Estimates for ideal, clean interfaces

1. film of PrPt2 (100) on PtAl (100): estimated r2SCAN+rVV10 interfacial work of separation 2.85 J/m2
2. film of RbDyO2 (10-11) on CaO (100): estimated r2SCAN+rVV10 interfacial work of separation 0.47 J/m2
3. film of Tl (0001) on RbErO2 (0001): estimated r2SCAN+rVV10 (remark: this method failed a lab check: work of separation) interfacial work of separation 0.33 J/m2
4. Ni (001) on Si-terminated V3Si (111): estimated r2SCAN+rVV10 (remark: this method has passed no lab check, and failed one on pairs that react) interfacial work of separation 4.59 J/m2
5. Fm-3m RbBr(110) on Pnnm FeAs2(010): estimated r2SCAN+rVV10 interfacial work of separation 0.21 J/m2
6. film of CuAl (11-2) on cubic HfO2 (110): estimated r2SCAN+rVV10 (remark: this method failed a lab check: work of separation) interfacial work of separation 1.53 J/m2
7. P6/mmm NdGa2(10-11) on P63/mmc Li3P(10-10): estimated r2SCAN+rVV10 (remark: this method failed a lab check: work of separation) interfacial work of separation 1.1 J/m2
8. film of RuB2 (100) on Cu2MgSiS4 (010): estimated r2SCAN+rVV10 (remark: this method failed a lab check: work of separation) interfacial work of separation 1.31 J/m2
9. film of Ti3SiC2 (0001) on SrPd5 (0001): estimated r2SCAN+rVV10 interfacial work of separation 5.7 J/m2
10. film of Os (0001) on Pd2Si (10-10): estimated r2SCAN+rVV10 interfacial work of separation 4.08 J/m2
11. film of IrO2 (110) on TiB (001): estimated r2SCAN+rVV10 interfacial work of separation 6.52 J/m2
12. film of Fe2O3 (10-11) on GaF3 (01-12): estimated r2SCAN+rVV10 interfacial work of separation 0.86 J/m2
13. film of NbAs2 (20-1) on TiSi2 (001) (Cmcm): estimated r2SCAN+rVV10 interfacial work of separation 2.53 J/m2
14. Sr(001) on C(0001) (graphite structure): estimated r2SCAN+rVV10 (remark: this method failed its lab check) interfacial work of separation 0.68 J/m2
15. film of MgAl2O4 (110) on AlGaAs2 (100) [zincblende (110)]: estimated r2SCAN+rVV10 interfacial work of separation 1.6 J/m2
16. Ru (0001) on SnO2 (101): estimated r2SCAN+rVV10 (remark: this method failed a lab check: a work of adhesion's change between two substrates) interfacial work of separation 2.51 J/m2